ML-r2SCAN predicts that CoN4TaZn3 (P-1) has a net moment of 0.000 μB/atom.